The numbers that follow are not calculations or measurements: all are machine-learned estimates of what the specified method would give. Some random noise has been added.

Density functional theory with estimated DFT-r2SCAN puts the segregation energy (best interface site versus semiconductor bulk, negative values favour pile-up) for one C atom in place of a host Si atom at the interface between Ir2Si and Si(110) (remark: an idealized interface) at -0.35 eV.
Result for the Pt_i defect located at the Si(110)/ZrGa boundary (remark: an idealized interface), estimated DFT-r2SCAN level, dopant segregation energy (positive if the dopant prefers the semiconductor interior to every interface site): about -2.6 eV.
Modelling one Sb atom in place of a host Si atom at the SiGe(001) face beneath a layer of Lu (remark: an idealized interface) with estimated DFT-r2SCAN, one finds that the energy of segregation (dopant at the optimal interface site minus dopant in the semiconductor) is -1.3 eV.
For the Be_Si substitutional defect at the Si(110) face beneath a layer of ScGe (CrB type) (remark: an idealized interface), the solute segregation energy (energy with the dopant at its preferred interface site less that with it in the semiconductor) expected from estimated DFT-r2SCAN is -2.0 eV.
In the estimated DFT-r2SCAN description of Be on a host lattice site in the interfacial region of Mo3Ge (A15)/Ge(111) (remark: an idealized interface), the segregation energy (best interface site versus semiconductor bulk, negative values favour pile-up) is -1.8 eV.
If estimated DFT-r2SCAN is used for Al on a host lattice site at the interface of Si(111) with an overlayer of ZrAs (relaxed from COD 9008970) (remark: an idealized interface), the resulting segregation energy (energy change on moving the dopant from inside the semiconductor to its most stable interface site) is -1.2 eV.
Here the segregation energy (best interface site versus semiconductor bulk, negative values favour pile-up) for interstitial Ta at the interface of Ge(111) with an overlayer of Nb5Si3 (remark: an idealized interface) is given by estimated DFT-r2SCAN as about -3.66 eV.
Estimated DFT-r2SCAN | PdSi on SiGe(110) with Zn on the Si sublattice at the interface (remark: an idealized interface) | segregation energy (dopant energy at the best interface site minus that inside the semiconductor) | -1.5 eV
Based on estimated DFT-r2SCAN, the best-site segregation energy (interface minus semiconductor interior) for La (fcc) on Ge(111) with Pt at an interstitial site at the interface (remark: an idealized interface) is estimated at -3.50 eV.
For Mn at an interstitial site placed at the V3Si-on-Ge(001) interface (remark: an idealized interface), the solute segregation energy (energy with the dopant at its preferred interface site less that with it in the semiconductor) at the estimated DFT-r2SCAN level of theory is about -3.8 eV.
In this work, the bulk-to-interface transfer energy (dopant energy at the best interface site minus that in the semiconductor) for substitutional Se on the Si site located at the Si(001)/K (bcc) boundary (remark: an idealized interface) at the estimated DFT-r2SCAN level is -2.2 eV.
The estimated DFT-r2SCAN value of the dopant segregation energy (positive if the dopant prefers the semiconductor interior to every interface site) for As at a site normally held by Si at the buried interface of YCu5-covered Si(110) (remark: an idealized interface) is -1.23 eV.
As for one Te atom in place of a host Ge atom at the Ge(001) face beneath a layer of Lu3Si5 (remark: an idealized interface), the dopant segregation energy with estimated DFT-r2SCAN comes out at -2.93 eV.
The estimated DFT-r2SCAN data give the interfacial dopant segregation energy for one Sb atom in place of a host Ge atom in the interfacial region of ErAs/Ge(110) (remark: an idealized interface) as about -1.32 eV.
The table lists the estimated DFT-r2SCAN best-site segregation energy for one Ni atom in an interstitial position sitting between the Mo3Ge (A15) film and the Ge(111) surface (remark: an idealized interface) as about -1.6 eV.
Estimated DFT-r2SCAN best-site segregation energy for an interface between a-In0.9P0.1O1.6 and Si(001) containing O at an interstitial site (remark: an idealized interface; a learned potential made the glass): -1.0 eV.
Estimated DFT-r2SCAN predicts the dopant segregation energy (best interface site relative to the semiconductor interior, negative if the interface is preferred) for a substitutional Be atom at the YSb/Si(001) interface (remark: an idealized interface) to be -1.46 eV.
